| Crystal | Space group | Method | Remark | Result |
|---|---|---|---|---|
| ordered ZrGe0.5Si1.5 | Pmmn, no. 59 | ML-r2SCAN, from the Fermi surface | - | average plasma frequency 3.46 eV |
| tetragonal In(101)/orthorhombic RuAs2(010) | - | ML-r2SCAN+rVV10 with HSE06 band edges | this method failed a lab check | electron barrier height 0.01 eV |